Wherever a method is named below, the value is a machine-learned estimate of what it would give, not a calculation or measurement. Some random noise has been added.

If you need the relaxed work of separation (cost per unit area of detaching the film, with the impurity on the more favourable face) for the In(101)/TaSi2(11-21) (C40 structure) boundary decorated with C at an areal density of 6.9 nm^-2 (remark: not checked against measurements), estimated r2SCAN gives 1.1 J/m2.
Question: For the W(110)/Mo-ended Mo2B(001) (CuAl2 structure) interface with 4.9e14 atoms/cm² of Mn (remark: not checked against measurements), what is the relaxed separation energy per unit area in estimated r2SCAN? Answer: 4.8 J/m².
The short answer is that the estimated r2SCAN work of separation after relaxation for Au(001) on Al-ended Nb2AlC(0001) (211 MAX structure) with 13.0 atoms/nm² of H where the two meet (remark: not checked against measurements) is 0.90 J/m2.
Result for Sn(100) on RuB2(210) (ruthenium diboride structure) with H impurities at 2.6e14 cm⁻² trapped beneath the film (remark: this method has passed no lab check, and failed one on pairs that react), estimated r2SCAN+rVV10 level, relaxed work of separation (impurity left on the energetically preferred surface): 1.65 J/m2.
Density functional theory with estimated r2SCAN puts the relaxed work of adhesion for rhombohedral MoB2-type MoB2(01-12) coated with Ir(111), with H at 4.6 atoms per nm² at the boundary (remark: not checked against measurements) at 2.49 J/m2.
Using estimated r2SCAN+rVV10, we find that the relaxed work of separation (impurity left on the energetically preferred surface) for a film of Cu(001) on YOF(0001) (rhombohedral oxyfluoride structure) with Cr at a dose of 1.1e15 cm^-2 at the interface (remark: this method failed a lab check: a work of adhesion's change between two substrates) is about 0.86 J/m².
Checked the estimated r2SCAN+rVV10 relaxed work of separation (cost per unit area of detaching the film, with the impurity on the more favourable face) for Ag(111) on Si-ended A15-type V3Si(111) with 12.4 atoms/nm² of C where the two meet (remark: this method has passed no lab check, and failed one on pairs that react) and got 1.0 J/m2.
For the interfacial work of separation (both surfaces relaxed, impurity retained by the one that binds it more strongly) for Pd2Si(0001) (Fe2P structure) coated with Tl(0001), with 1.4e15 atoms/cm² of Al at the boundary (remark: this method has passed no lab check, and failed one on pairs that react), the estimated r2SCAN+rVV10 value is 1.23 J/m2.
When rock salt-type ZrC(001) covered first with Cl at 12.5 atoms per nm² and then with Sr(001) (remark: not checked against measurements) is treated with estimated r2SCAN, the separation energy per unit area (after relaxation, impurity kept on the side that minimizes the energy) is 0.6 J/m².
